These calculated values have been blurred a little, so none is exact

monoclinic zirconium oxide (P2_1/c, no. 14), complex formed by Hf substituting for Zr and Si substituting for Zr
functional: approximate HSE06
Eb (positive if bound) for Hf_Zr⁰ + Si_Zr⁰ -> (Hf_Zr–Si_Zr)⁰: -0.05 eV

InP (indium monophosphide), migration of the Ni interstitial, q=+1, unpaired electrons: 1
functional: approximate r2SCAN
E_mig for 3D diffusion: 0.48 eV

α-quartz silicon(IV) oxide, complex formed by Hf substituting for Si and Mg substituting for Si
functional: approximate HSE06
Eb (positive if bound) for Hf_Si⁰ + Mg_Si²⁻ -> (Hf_Si–Mg_Si)²⁻: -0.59 eV

Si (elemental silicon), complex formed by Te at a substitutional site and Te at a substitutional site
functional: approximate HSE06
ε(0/1+) − Ev: 0.92 eV

monoclinic hafnium dioxide, complex formed by Ba substituting for Hf and Y substituting for Hf
functional: approximate HSE06
Eb (positive if bound) for EF at midgap: -0.47 eV

alpha-aluminium oxide, complex formed by Ge substituting for Al and N substituting for O
functional: approximate HSE06
ε(2−/0) − Ev: 6.47 eV

CdTe (cadmium(II) telluride), migration of the Cr interstitial, q=+1, unpaired electrons: 5
functional: approximate r2SCAN
remark: The lowest form's or the saddle's largest moves, in the smaller cell and then in HSE06, add up to over 0.8 Å, so HSE06's value is less sure
E_mig for 3D diffusion: 0.22 eV

MgO (magnesium monoxide), complex formed by Li substituting for Mg and H in an interstitial position
functional: approximate HSE06
ε(2−/0) − Ev: 5.51 eV

rutile tin(IV) oxide, migration of the Ag interstitial, q=+2, unpaired electrons: 1
functional: approximate r2SCAN
Em along [0 0 1]: 0.59 eV

β-gallia, Ti–vacancy pair moving on the Ga sublattice, q=-2
functional: approximate r2SCAN
Em along [0 1 0]: 2.63 eV

rhombohedral lanthanum aluminum oxide (R-3c, no. 167), complex formed by F substituting for O and Hf substituting for Al
functional: approximate HSE06
Eb (positive if bound) for EF at the CBM: -0.58 eV

A-lanthanum(III) oxide, complex formed by Hf substituting for La and Y substituting for La
functional: approximate HSE06
ε(1−/0) − Ev: 5.08 eV